Estimated by a model fitted to DFT

## Ru2Si(100)/LaCd(110)
ML-predicted r2SCAN+rVV10 results
interface separation energy: 3.6 J m⁻²

## MgPd(110)/Sr2Nb2O7(010)
ML-predicted r2SCAN+rVV10 results
remark: this method failed a lab check: work of separation
interface separation energy: 1 J m⁻²

## In(110)/LaOF(001)
ML-predicted r2SCAN+rVV10 results
remark: this method failed a lab check: work of separation
interface separation energy: 0.5 J m⁻²

## Pd3Te2(010)/BaSiN2(010)
ML-predicted r2SCAN+rVV10 results
remark: this method failed a lab check: work of separation
interface separation energy: 1 J m⁻²

## Ti3SiC2(0001)/Pt(110)
ML-predicted r2SCAN+rVV10 results
interface separation energy: 5.9 J m⁻²

## Mo(100)/Hf3Si2(111)
ML-predicted r2SCAN+rVV10 results
interface separation energy: 4.7 J m⁻²

## VIr3(111)/MgF2(101)
ML-predicted r2SCAN+rVV10 results
remark: this method failed a lab check: work of separation
interface separation energy: 1.1 J m⁻²

## LiGa(110)/CoSi(100)
ML-predicted r2SCAN+rVV10 results
interface separation energy: 2.1 J m⁻²

## LaRh(010)/HoRh(110)
ML-predicted r2SCAN+rVV10 results
interface separation energy: 1.8 J m⁻²

## GeSe(100)/RbIO3(11-20)
ML-predicted r2SCAN+rVV10 results
interface separation energy: 0.3 J m⁻²

## Fm-3m NdSe(100) on P63/mmc Ti2GaN(0001)
ML-predicted r2SCAN+rVV10 results
interface separation energy: 2.1 J m⁻²

## Ru4Si3(001)/CdP2(100)
ML-predicted r2SCAN+rVV10 results
remark: this method failed a lab check: work of separation
interface separation energy: 1.8 J m⁻²